Calculated results with some random noise added

Compound & Symmetry & System & Theory & Remark & Result \\
\hline
β-Ga2O3 & - & N_O substitutional defect immediately neighbouring substitutional Si on the Ga site & approximate HSE06 & the host may rearrange around N_O–Si_Ga(+6); N_O–Si_Ga(+6) may not be converged; N_O–Si_Ga(+5) is lower with its parts further apart; N_O–Si_Ga(+5) has rearranged away from the named sites; the host may rearrange around N_O–Si_Ga(+5); N_O–Si_Ga(+5) may not be converged & location of ε(+6/+5) above the valence band edge 0.22 eV \\
3C-SiC & - & interstitial H next to interstitial H & approximate HSE06 & - & ε(+2/0) referenced to the valence band edge 0.92 eV \\
monoclinic HfO2 & - & Ta on Hf's site next to Y on Hf's site & approximate HSE06 & - & 0/-1 level relative to the VBM 4.77 eV \\
cubic Y2O3 & Ia-3 & Al_Y-N_O pair & approximate HSE06 & - & transition level above valence band (+2/0) 2.48 eV \\